ML estimates for known or invented materials:

MoCuO<sub>4</sub> [P2/c, monoclinic] / ML-r2SCAN+U / predicted bandgap energy: 1.6 eV
amorphous Cu93Zr7 oxynitride with 20% N / ML-r2SCAN+rVV10 (remark: a learned potential made the glass) / density: 5.5 g/cm^3
omega-phase Ti, Ge as a dilute alloying solute / ML-DFT-r2SCAN / solution energy E<sub>sol</sub> (elemental solute reference): -1.3 eV
MnSiSe<sub>3</sub>(010) [C2/c, monoclinic] / ML-r2SCAN+U / surface energy σ: 0.2 J/m²
amorphous Zr48Ge31Ti21 oxide / ML-r2SCAN+rVV10 (remark: a learned potential made the glass) / Young modulus: 109 GPa
GaCuPt<sub>3</sub> [C2/c, monoclinic] / ML-DFT-r2SCAN / intraband plasma frequency: 5.2 eV
MoTl<sub>2</sub>O<sub>6</sub> [Aea2, orthorhombic], neutral missing O atom (V<sub>O</sub>), O-rich limit / ML-DFT-r2SCAN / formation enthalpy: 0.9 eV
F-43m GaSb(110) on P-4m2 AlGaAs2(112) [zincblende (110)] / ML-r2SCAN+rVV10 with HSE06 band edges / ΔE<sub>v</sub> (GaSb relative to AlGaAs<sub>2</sub>): 0.7 eV
Sr6Ge2CS [Fm-3m] / ML-r2SCAN+rVV10 / intraband plasma frequency: 2.1 eV
Ru (0001) on top of CrB-type NbB (111) / ML-r2SCAN+rVV10 (remark: this method failed a lab check) / ideal work of separation: 5.1 J/m²
Cd<sub>4</sub>Tl<sub>3</sub>K<sub>9</sub>Br<sub>6</sub>F<sub>14</sub>(010) [P-1, triclinic] / ML-r2SCAN+rVV10 / valence band maximum below the vacuum level: 5.8 eV
film of ScPt on CdSe (0001) / ML-DFT-r2SCAN / interface energy: -0.4 J/m²
TaGaZn<sub>2</sub>N<sub>4</sub>(102) [Pbca, orthorhombic] / ML-DFT-r2SCAN / valence band maximum below the vacuum level: 5.3 eV
In<sub>3</sub>CuTi [P3m1, trigonal] / ML-DFT-PBEsol / resistivity ρ at 300 K: 35 micro-ohm cm
GdH<sub>6</sub>C<sub>6</sub>NCl<sub>3</sub> [P2<sub>1</sub>, monoclinic], missing Gd atom (V<sub>Gd</sub>) / ML-r2SCAN+rVV10 with HSE06 band edges (remark: further charges may be stable) / (+/0) donor level above the valence band: 1.1 eV
SrPdCuZn2 [Imm2] / ML-DFT-r2SCAN / intraband plasma frequency: 5.6 eV
YPd<sub>2</sub>Sr [P3m1, trigonal] / ML-DFT-r2SCAN / ΔH<sub>f</sub>: -0.7 eV atom⁻¹
monolayer ZrSe2 on TiS2 / ML-r2SCAN+rVV10 with HSE06 band edges (remark: this method failed a lab check) / n-SBH: 0.9 eV
interface of Hg<sub>x</sub>Cd<sub>1−x</sub>S (x = 0.625) with GaAs<sub>1−x</sub>P<sub>x</sub> (x = 0.625) on InP(001) / ML-HSE06 with spin–orbit coupling (remark: this method failed a lab check) / ΔE<sub>c</sub> (GaAs<sub>0.375</sub>P<sub>0.625</sub> relative to Hg<sub>0.625</sub>Cd<sub>0.375</sub>S): 1.0 eV
Be<sub>2</sub>SiON<sub>2</sub> [I-4m2, tetragonal] / ML-r2SCAN and HSE06 / total (electronic + ionic) dielectric constant: 8
N-apatite (Gd<sub>5</sub>Si<sub>3</sub>O<sub>12</sub>N) / ML-DFT-HSE06 / predicted bandgap energy: 4.0 eV
SnZr3O8 [Cmmm] / ML-DFT-HSE06 / predicted bandgap energy: 4.6 eV
AlGa [F-43m, cubic] / ML-DFT-PBEsol / resistivity ρ at 300 K: 6 micro-ohm cm
Tl (0001) on top of Ti-terminated orthorhombic perovskite-type CaTiO<sub>3</sub> (010) / ML-r2SCAN+rVV10 (remark: this method failed a lab check) / ideal work of separation: 0.6 J/m²